A fitted model's guesses for materials that may not exist (not first-principles results)

We ran ML-r2SCAN+rVV10 shifted to the HSE06 gap on C13H7F4Y (P-1, no. 2) and found that its photon energy hν at the 10 per micron onset of direct absorption is 3.79 eV.

When Np2PbCl8 (C2/m, no. 12) is calculated with ML-r2SCAN+rVV10 shifted to the HSE06 gap, the photon energy hν at the 10 per micron onset of direct absorption is 4.70 eV.

We ran ML-r2SCAN shifted to the HSE06 gap on ZnAs4 (P41212, no. 92) and found that its photon energy hν at the 10 per micron onset of direct absorption is 1.78 eV.

When CoBa3Sb2O9 (P-3m1, no. 164) is calculated with ML-r2SCAN+U shifted to the HSE06 gap, the photon energy hν at the 10 per micron onset of direct absorption is 3.92 eV.

We ran ML-r2SCAN+rVV10 shifted to the HSE06 gap on CdZnTeSe (R3m) and found that its photon energy hν at the 10 per micron onset of direct absorption is 3.12 eV.

We ran ML-r2SCAN+rVV10 shifted to the HSE06 gap on AsBr3F6 (P-1) and found that its photon energy hν at the 10 per micron onset of direct absorption is 3.86 eV.

We ran ML-r2SCAN shifted to the HSE06 gap on BaCuInP2 (P2/m) and found that its photon energy hν at the 10 per micron onset of direct absorption is 2.03 eV.

When PTe6IF6 (P2/c, no. 13) is calculated with ML-r2SCAN+rVV10 shifted to the HSE06 gap, the photon energy hν at the 10 per micron onset of direct absorption is 2.04 eV.

When LaNaRbCl5 (C2/c, no. 15) is calculated with ML-r2SCAN+rVV10 shifted to the HSE06 gap, the photon energy hν at the 10 per micron onset of direct absorption is 6.69 eV.

When CdHg2S3 (Cmc21, no. 36) is calculated with ML-r2SCAN+rVV10 shifted to the HSE06 gap, the photon energy hν at the 10 per micron onset of direct absorption is 2.41 eV.

When V2PaFrO8 (P-3m1, no. 164) is calculated with ML-r2SCAN shifted to the HSE06 gap, the photon energy hν at the 10 per micron onset of direct absorption is 4.89 eV.

We ran ML-r2SCAN+U shifted to the HSE06 gap on UCs2I5Cl (I4mm, no. 107) and found that its photon energy hν at the 10 per micron onset of direct absorption is 3.77 eV.

When RuTl2RaBr8 (C2, no. 5) is calculated with ML-r2SCAN+rVV10 shifted to the HSE06 gap, the photon energy hν at the 10 per micron onset of direct absorption is 1.62 eV.

When Sn4Ni3MgO8 (Pmna, no. 53) is calculated with ML-r2SCAN shifted to the HSE06 gap, the photon energy hν at the 10 per micron onset of direct absorption is 2.57 eV.

We ran ML-r2SCAN shifted to the HSE06 gap on MnLi2C7N6 (P-1, no. 2) and found that its photon energy hν at the 10 per micron onset of direct absorption is 5.75 eV.

We ran ML-r2SCAN shifted to the HSE06 gap on Sr8Zn4Ge5Hf3O28 (P1, no. 1) and found that its photon energy hν at the 10 per micron onset of direct absorption is 6.22 eV.

When Cs5Si2PPb2O11 (C2, no. 5) is calculated with ML-r2SCAN shifted to the HSE06 gap, the photon energy hν at the 10 per micron onset of direct absorption is 4.62 eV.

When Be3H9N3O4 (P2/c) is calculated with ML-r2SCAN+rVV10 shifted to the HSE06 gap, the photon energy hν at the 10 per micron onset of direct absorption is 8.18 eV.

When Cd2K2Te2S (C2/m, no. 12) is calculated with ML-r2SCAN+rVV10 shifted to the HSE06 gap, the photon energy hν at the 10 per micron onset of direct absorption is 3.17 eV.

When NpY3K4S8 (R-3m, no. 166) is calculated with ML-r2SCAN+rVV10 shifted to the HSE06 gap, the photon energy hν at the 10 per micron onset of direct absorption is 2.83 eV.

When NaClO2·3H2O (P-1, no. 2) is calculated with ML-r2SCAN shifted to the HSE06 gap, the photon energy hν at the 10 per micron onset of direct absorption is 6.47 eV.

We ran ML-r2SCAN+U shifted to the HSE06 gap on V2Er2O7 (Fd-3m, no. 227) and found that its photon energy hν at the 10 per micron onset of direct absorption is 3.37 eV.

When UCe3N6 (P-1, no. 2) is calculated with ML-r2SCAN shifted to the HSE06 gap, the photon energy hν at the 10 per micron onset of direct absorption is 2.70 eV.

When Be18H16 (P21/c, no. 14) is calculated with ML-r2SCAN+rVV10 shifted to the HSE06 gap, the photon energy hν at the 10 per micron onset of direct absorption is 3.66 eV.

When CsRbScSe2NO10 (P-1) is calculated with ML-r2SCAN shifted to the HSE06 gap, the photon energy hν at the 10 per micron onset of direct absorption is 6.08 eV.

When OsLi2Br6 (P-31m, no. 162) is calculated with ML-r2SCAN+rVV10 shifted to the HSE06 gap, the photon energy hν at the 10 per micron onset of direct absorption is 1.86 eV.

We ran ML-r2SCAN shifted to the HSE06 gap on MnCs2IF8 (P-1, no. 2) and found that its photon energy hν at the 10 per micron onset of direct absorption is 4.30 eV.

We ran ML-r2SCAN shifted to the HSE06 gap on SiCuAsS3 (Pbam, no. 55) and found that its photon energy hν at the 10 per micron onset of direct absorption is 2.96 eV.

When ZnK2Po2S (Ibam, no. 72) is calculated with ML-r2SCAN+rVV10 shifted to the HSE06 gap, the photon energy hν at the 10 per micron onset of direct absorption is 2.37 eV.

We ran ML-r2SCAN shifted to the HSE06 gap on OsGaBa2O6 (Fm-3m, no. 225) and found that its photon energy hν at the 10 per micron onset of direct absorption is 2.99 eV.

We ran ML-r2SCAN shifted to the HSE06 gap on Ag6Rb6PoTe6O2 (P21, no. 4) and found that its photon energy hν at the 10 per micron onset of direct absorption is 2.34 eV.

We ran ML-r2SCAN shifted to the HSE06 gap on LaO(NO3) (P-62m) and found that its photon energy hν at the 10 per micron onset of direct absorption is 5.16 eV.